Estimates, from a fitted model

For each compound: ML-estimated direct gap [eV]; ML-estimated polycrystalline Young's modulus [gigapascals]; ML-estimated bulk modulus B [GPa]; ML-estimated average atomic volume [Å³ per atom]
P3IrC3 (Cm, No. 8), 2.6, 102, 81, 16.35
Rb2PdN2, 1.9, 37.9, 30.8, 22.8
Tb2Er3N5, 1.7, 292, 175, 14.43
Ti15V2HO29, 1.1, 199, 196, 10.40
CaZn3O6, 4.0, 107, 112, 12.08
Co4Bi2O9 (P-3c1, No. 165), 1.6, 135, 112, 11.88
YbH9N4, 2.6, 39.8, 26.1, 9.23
NbSH3, 2.4, 67, 44.5, 11.15